# Output of a DFT surrogate for known or invented materials (not simulated directly)

Calculations on a silicon substitutional on boron in Ba2Ca(BO3)2 in C2/m, no. 12 with ML-DFT-HSE06 (remark: further charges may be stable) yield a (1+/0) CTL above the VBM of 3.65 eV.

Calculations on a (11-21) slab of RaCa2In6O12 in P-6, no. 174 with ML-DFT-r2SCAN yield a γ_surf of 1.20 J/m^2.

With ML-r2SCAN+rVV10, we obtain for Li(110) on corundum-type Ga2O3(11−20) (remark: this method failed a lab check) a work of separation of 2.37 J/m^2.

With ML-r2SCAN+rVV10, we obtain for cubic AuZn(110) grown on monoclinic LuNbO4(010) (remark: this method failed a lab check) a work of separation of 0.58 J/m^2.

Calculations on an IrGa contact to N-terminated diamond(100) with ML-r2SCAN with HSE06 band edges (remark: this method failed a lab check) yield a Schottky barrier to the conduction band of 3.35 eV.

With ML-DFT-HSE06, we obtain for YUTe6 in Amm2, no. 38 a predicted band-gap energy of 0.00 eV.

Calculations on (Ti0.41Te0.3Zr0.29)O2 glass with ML-r2SCAN+rVV10 (remark: a learned potential made the glass) yield a mass density ρ_m of 4.86 g/cm3.

With ML-DFT-r2SCAN, we obtain for the (001) surface of La2IrZnIn in P21/m a ΔE_H* (r2SCAN) of -0.55 eV.

Calculations on Co-P-Si glass (13 at.% P and 3 at.% Si, balance Co) with ML-DFT-r2SCAN (remark: a learned potential made the glass) yield a mass density ρ_m of 8.28 g/cm3.

With ML-HSE06+SOC, we obtain for the Si0.125Ge0.75Sn0.125–Si0.625Ge0.375 heterointerface, pseudomorphic on Si(001) (remark: this method failed a lab check) a valence band lineup (Si0.125Ge0.75Sn0.125 measured from Si0.625Ge0.375) of 0.79 eV.

With ML-HSE06+SOC, we obtain for the In0.25Ga0.75As–GaAs0.375P0.625 heterointerface, pseudomorphic on InAs0.75P0.25(001) (remark: this method failed a lab check) a valence band lineup (In0.25Ga0.75As measured from GaAs0.375P0.625) of 0.03 eV.

With ML-RPBE, we obtain for a (105) slab of ZrCuAu in I4mm, no. 107 an OH adsorption energy using the revised PBE functional of Hammer, Hansen and Nørskov of -1.54 eV.

With ML-r2SCAN+rVV10, we obtain for amorphous Hf26Si16In7Se51 (remark: a learned potential made the glass) a mass density ρ_m of 6.99 g/cm3.

Calculations on a (001) slab of Tl4Ca3O9 in Cm, no. 8 with ML-DFT-r2SCAN yield a γ_surf of 0.89 J/m^2.

With ML-DFT-r2SCAN, we obtain for LiMgTcAg3Cl10 in P1, no. 1 a modulus of rigidity (G) of 8.4 GPa.

With ML-r2SCAN+rVV10 with HSE06 band edges, we obtain for the hexagonal Zr(0001)/monoclinic In6S7(001) contact (remark: this method failed a lab check) a Schottky barrier to the conduction band of 0.02 eV.

Calculations on interstitial sulfur in Y5AgS8 in I-4, no. 82 with ML-DFT-HSE06 (remark: further charges may be stable) yield a (1+/0) CTL above the VBM of 0.43 eV.

Calculations on a vacancy on the silver sublattice in Ag2ZnSiTe2S2 in Pca21, no. 29 (in the growth that favours it most) with ML-r2SCAN+rVV10 with HSE06 band edges (remark: further charges may be stable) yield an E_form (E_F at midgap) of -0.15 eV.

With ML-r2SCAN with HSE06 band edges, we obtain for a tin substitutional on indium in InGaO3 in R-3, no. 148 (in the growth that favours it most) (remark: further charges may be stable) an E_form (E_F at midgap) of -1.52 eV.

Calculations on Sr31.8Al15.6O47.3N5.3 glass with an ML model of a learned potential yield a ρ_mass of 4.00 g/cm3.

Calculations on Al30.1K18.4O45.8N5.7 glass with ML-r2SCAN+rVV10 (remark: a learned potential made the glass) yield a mass density ρ_m of 2.68 g/cm3.

With ML-r2SCAN+rVV10, we obtain for rhombohedral Ga2O3(0001) grown on pyrite-type PdSb2(100) (remark: this method failed a lab check) a work of separation of 0.78 J/m^2.

With ML-r2SCAN with HSE06 band edges, we obtain for a carbon substitutional on arsenic in CdAs2 (cadmium diarsenide) in I4122, no. 98 (in the growth that favours it most) (remark: further charges may be stable) an E_form (E_F at midgap) of 3.28 eV.

Calculations on a (001) slab of YHP2O7 in P21/c, no. 14 with ML-r2SCAN+rVV10 yield an IP of 7.94 eV.